{"formula": "Al0.875Ga0.125P0.1875Sb0.8125/In0.3125Al0.0625Ga0.625As0.8125P0.1875 on a (001) GaSb substrate", "xc": "ML-HSE06 + spin-orbit coupling", "remark": "this method failed a lab check", "valence-band edge of Al0.875Ga0.125P0.1875Sb0.8125 above that of In0.3125Al0.0625Ga0.625As0.8125P0.1875 [eV]": -0.04}
{"formula": "C2/c SnNb2O6(100) on P63/mmc GaSe(0001), fit 2", "xc": "ML-r2SCAN+rVV10 with HSE06 band edges", "valence-band edge of SnNb2O6 above that of GaSe [eV]": -0.08}
{"formula": "Ba0.5Pb0.5ZrO3/PbSnO3 on LaScO3(001)", "xc": "an ML model of a dielectric-dependent hybrid + spin-orbit coupling", "remark": "this method failed a lab check", "conduction-band edge of PbSnO3 above that of Ba0.5Pb0.5ZrO3 [eV]": -1.21}
{"formula": "CsK7H8O8", "sg": "P21/c", "xc": "ML-r2SCAN", "modulus of elasticity in shear [GPa]": 12.6}
{"formula": "WMoFPt", "sg": "Pmmm", "xc": "ML-r2SCAN", "incompressibility [GPa]": 216}
{"formula": "Na(110) bonded to CaTiO3(100)", "xc": "ML-r2SCAN+rVV10", "remark": "this method failed a lab check", "W_sep [J/m2]": 0.86}
{"formula": "Er9Al3Co2Si6NiGe6", "sg": "I-4", "xc": "ML-r2SCAN", "modulus of elasticity in shear [GPa]": 68}
{"formula": "CsRb2Sb2Br9", "sg": "P-3m1", "xc": "ML-HSE06", "predicted band gap [eV]": 2.24}
{"formula": "Mn4Al3Si", "sg": "I4/mmm", "case": "neutral Al vacancy, Al-rich", "xc": "ML-r2SCAN+rVV10", "E_f [eV]": 2.01}
{"formula": "RaY2O4", "sg": "Fd-3m", "case": "interstitial O, in the growth that favours it most", "xc": "ML-r2SCAN with HSE06 band edges", "remark": "further charges may be stable", "defect formation energy at mid-gap [eV]": 1.12}
{"formula": "84SiO2·16MgO glass", "xc": "an ML model of a learned potential", "mass density [g/cm³]": 2.27}
{"formula": "amorphous Si70Sc24Ti6 oxynitride with 30% N", "xc": "ML-HSE06", "remark": "a learned potential made the glass", "predicted band gap including tail states [eV]": 3.69}
{"formula": "Ba6PdAu2Zn", "sg": "R3", "xc": "ML-r2SCAN", "formation energy per atom [eV/atom]": -0.45}
{"formula": "Ge8As30Te9Se53 glass", "xc": "ML-r2SCAN", "remark": "a learned potential made the glass", "static dielectric constant ε0": 11.4}
{"formula": "Mn2Fe3B2", "sg": "I41/amd", "xc": "ML-r2SCAN", "incompressibility [GPa]": 190}
{"formula": "TaZn4Cu7Ge4Se16", "sg": "Pmn21", "case": "selenium vacancy (V(Se))", "xc": "ML-HSE06", "remark": "further charges may be stable", "acceptor level (1-/0) above Ev [eV]": 0.93}
{"formula": "Sc6Ru5Al", "sg": "Immm", "xc": "ML-r2SCAN", "ωp [eV]": 4.19}
{"formula": "amorphous As46Ga42In12 oxide", "xc": "ML-r2SCAN+rVV10", "remark": "a learned potential made the glass", "elastic modulus [GPa]": 72}
{"formula": "Ca2Bi2S4BrCl", "sg": "Pnma", "case": "(101) surface", "xc": "ML-r2SCAN+rVV10", "ionisation energy [eV]": 6.07}
{"formula": "barium zirconate", "sg": "R-3c", "case": "substitutional yttrium impurity at the barium site (Y(Ba)), optimal growth conditions for forming the defect", "xc": "ML-r2SCAN with HSE06 band edges", "remark": "further charges may be stable", "defect formation energy at mid-gap [eV]": -0.45}
{"formula": "Cs3ScCr2Cl9", "sg": "P-1", "xc": "ML-HSE06", "predicted band gap [eV]": 1.51}
{"formula": "MoS2Br2", "sg": "P-1", "case": "T = 300 K", "xc": "ML-r2SCAN+rVV10", "lattice thermal conductivity without isotope scattering [W m-1 K-1]": 3.3}
{"formula": "NaH2AsO3", "sg": "Pna21", "xc": "ML-r2SCAN", "static dielectric constant ε0": 5.43}
{"formula": "(001)-oriented Rb3Rh2I9 surface", "sg": "P-1", "xc": "ML-r2SCAN+D4", "ionisation energy [eV]": 5.55}
{"formula": "lithium", "sg": "P63/mmc", "case": "isolated Ti impurity", "xc": "ML-r2SCAN", "heat of solution with respect to the pure elemental solute [eV]": 1.10}
{"formula": "BaZr0.75Ti0.25O3/LaScO3 on a (001) SrZrO3 substrate", "xc": "an ML model of a dielectric-dependent hybrid + spin-orbit coupling", "remark": "this method failed a lab check", "valence-band edge of BaZr0.75Ti0.25O3 above that of LaScO3 [eV]": -0.10}
{"formula": "Dy3In5S12", "sg": "Cmcm", "xc": "ML-HSE06", "static dielectric constant ε0": 18.7}
{"formula": "ScSiSe3", "sg": "P-31m", "case": "substitutional arsenic impurity at the selenium site (As(Se))", "xc": "ML-HSE06", "remark": "further charges may be stable", "donor level (0/1+) above Ev [eV]": 0.54}
{"formula": "In0.9375Ga0.0625As/In0.6875Ga0.3125P on a (110) InP substrate", "xc": "ML-HSE06 + spin-orbit coupling", "remark": "this method failed a lab check", "valence-band edge of In0.9375Ga0.0625As above that of In0.6875Ga0.3125P [eV]": 0.52}
{"formula": "InGa7Rh8S24", "sg": "C2/c", "xc": "ML-HSE06", "predicted band gap [eV]": 1.75}
{"formula": "K2BeSiS4", "sg": "C2", "case": "sulfur interstitial (S(i))", "xc": "ML-HSE06", "remark": "further charges may be stable", "donor level (0/1+) above Ev [eV]": 0.53}
{"formula": "Ca5Au2 on a Si(110) substrate", "xc": "ML-r2SCAN with HSE06 band edges", "remark": "this method failed a lab check", "Ec − EF at the interface [eV]": 0.52}